Estimates for ideal, clean interfaces

According to ML-predicted r2SCAN+rVV10, P4/nmm ZrSiS(001) on Pnma Cr3C(001) has a work of separation (WoS) of 2.69 J m-2.
At the ML-predicted r2SCAN+rVV10 level, an Al(001)/LaInO3(001) (orthorhombic perovskite type) stack (remark: this method failed a lab check: a work of adhesion's change between two substrates) shows an interfacial cleavage energy of 2.14 J m-2.
According to ML-predicted r2SCAN+rVV10, Sr2SnS4(100) deposited on cubic HfO2(110) has a work of separation (WoS) of 0.86 J m-2.
According to ML-predicted r2SCAN+rVV10, Mo2GaC(0001) deposited on W2C(010) has a work of separation (WoS) of 5.55 J m-2.
According to ML-predicted r2SCAN+rVV10, ScSi(010) deposited on Zn2V2O7(111) (remark: this method failed a lab check: work of separation) has a work of separation (WoS) of 2.01 J m-2.
According to ML-predicted r2SCAN+rVV10, Co2MnGa(110) deposited on ScAl3(110) has a work of separation (WoS) of 3.68 J m-2.
At the ML-predicted r2SCAN+rVV10 level, Ir(110) deposited on OsSb2(101) (remark: this method failed a lab check: work of separation) shows a work of separation (WoS) of 3.41 J m-2.
According to ML-predicted r2SCAN+rVV10, HoMg(100) deposited on Ti3InN(100) has a work of separation (WoS) of 2.59 J m-2.